Calculated results with some random noise added

At the approximate HSE06 hybrid DFT level, the complex formed by Be incorporated on the B sublattice and Mg incorporated on the B sublattice (Be_B–Mg_B) in cubic BN shows a binding energy (positive if they attract) (Be_B(-1) + Mg_B(+1) → Be_B–Mg_B(0)) of 0.58 eV.
At the approximate HSE06 hybrid DFT level, B on C's site next to S on C's site in C in Fd-3m shows a binding energy (positive if they attract) (between neutral defects) of 5.29 eV.
According to approximate HSE06 hybrid DFT, the complex formed by C incorporated on the Ga sublattice and F incorporated on the N sublattice (C_Ga–F_N) in wurtzite GaN in #186 has a binding energy (positive if they attract) (between neutral defects) of 2.12 eV.
At the approximate HSE06 hybrid DFT level, the complex formed by Mg incorporated on the Hf sublattice and Mg incorporated on the Hf sublattice (Mg_Hf–Mg_Hf) in baddeleyite-type HfO2 (remark: Mg_Hf–Mg_Hf(-4) may not be converged) shows a binding energy (positive if they attract) (Fermi level at the conduction band's bottom) of -0.67 eV.
According to approximate HSE06 hybrid DFT, Mg on Si's site next to vanadium (V, which isn't a vacancy) on Si's site in 4H-SiC in P63mc has a binding energy (positive if they attract) (Fermi level at the valence band's top) of 0.59 eV.
According to approximate HSE06 hybrid DFT, the complex formed by N incorporated on the O sublattice and Sn incorporated on the Si sublattice (N_O–Sn_Si) in α-quartz SiO2 has a binding energy (positive if they attract) (N_O(+1) + Sn_Si(0) → N_O–Sn_Si(+1)) of 0.32 eV.
According to approximate HSE06 hybrid DFT, the complex formed by Fe incorporated on the Ga sublattice and Sn incorporated on the Ga sublattice (Fe_Ga–Sn_Ga) in monoclinic Ga2O3 has a binding energy (positive if they attract) (Fe_Ga(-1) + Sn_Ga(+1) → Fe_Ga–Sn_Ga(0)) of 0.37 eV.
According to approximate HSE06 hybrid DFT, N on As's site next to Se on As's site in zinc-blende GaAs in F-43m has a binding energy (positive if they attract) (between neutral defects) of 0.07 eV.
According to approximate HSE06 hybrid DFT, the complex formed by Al incorporated on the Hf sublattice and N incorporated on the O sublattice (Al_Hf–N_O) in ZrHfO4 in #7 (alloy in an ordered configuration) (remark: Al_Hf–N_O(+4) has rearranged away from the named sites; the host may rearrange around N_O(+5); N_O(+5) may not be converged) has a binding energy (positive if they attract) (Al_Hf(-1) + N_O(+5) → Al_Hf–N_O(+4)) of 3.05 eV.
At the approximate HSE06 hybrid DFT level, a C-vacancy complex (C_Ge–V_Ge) in diamond-cubic Ge shows a binding energy (positive if they attract) (between neutral defects) of 0.22 eV.
According to approximate HSE06 hybrid DFT, Se on S's site next to a vacancy of Mo in 2H-MoS2 in P63/mmc (remark: Se_S–v_Mo(-3) may not be converged; v_Mo(-3) may not be converged) has a binding energy (positive if they attract) (Fermi level at the conduction band's bottom) of 0.27 eV.
At the approximate HSE06 hybrid DFT level, the complex formed by a substitutional N atom and an interstitial H atom (N_Si–H_i) in diamond cubic Si shows a binding energy (positive if they attract) (Fermi level at mid-gap) of 1.78 eV.